Estimates, from a fitted model

# ML-estimated band gap energy [eV]; ML-estimated zero-frequency dielectric constant; ML-estimated coefficient of thermal conductivity [W/(m K)]; ML-estimated Debye temperature [K]; ML-estimated formation enthalpy per atom [eV/atom]
NaYSiSe$_{4}$: 2.7 11 1.2 211 -1.35
Na$_{0.08}$Rb$_{1.92}$TeH$_{6}$: 3.4 6.4 1.4 165 -0.31
Sr$_{2}$ZnSe$_{3}$: 2.8 12 1.3 240 -1.79
ZrO$_{1.97}$Te$_{0.03}$: 5.0 23 6.3 565 -3.78
BaSb$_{8}$: 0.34 32 2.4 166 -0.29
Ge$_{2}$O$_{7}$Pr$_{2}$: 4.7 13 2.2 423 -2.89
Rb$_{3}$Na$_{2}$Te$_{2}$F$_{13}$: 5.5 6.4 0.72 226 -2.62
P-3m1 Sr2Bi2O2S3: 1.7 43 1.1 217 -1.65
P-3m1 Ge0.8Si0.2Te2: 0.39 17 1.1 163 -0.13
SrIn4Se7: 2.0 14 0.70 183 -0.92
LiAlS$_{2}$: 4.8 6.7 10 420 -1.50
LiAgDy$_{2}$GeO$_{6}$: 3.6 13 1.7 373 -2.66
LiIn(BrO$_{3}$)$_{4}$: 4.9 9 1.3 245 -0.40
Mg$_{2}$Ge$_{0.44}$Si$_{0.56}$: 0.75 21 4.1 527 -0.30
Sr$_{3}$Ga$_{2}$(PS$_{4}$)$_{4}$: 3.4 9 1.1 271 -1.04
BaPdCl4O12: 2.7 5.0 1.6 210 -0.55
Sb$_{2}$Te$_{2.85}$Se$_{0.15}$: 0.31 200 1.0 166 -0.13
Sr$_{3}$In$_{0.3}$Co$_{1.7}$O$_{6}$: 1.4 14 2.0 381 -2.39
In$_{2}$SiBiSe$_{6}$: 1.4 24 0.59 178 -0.53
Y$_{2}$Mg$_{0.96}$Zn$_{0.04}$Se$_{4}$: 2.5 12 2.4 235 -1.93
Nb$_{6}$VP$_{3}$O$_{25}$: 3.2 21 2.5 479 -2.69
NaMn(BO$_{2}$)$_{3}$: 4.7 7.5 3.2 560 -2.56
Lu$_{4}$O$_{3}$S$_{4}$: 2.7 15 3.8 283 -2.91
Al2FeSe4: 1.9 9 2.9 247 -0.89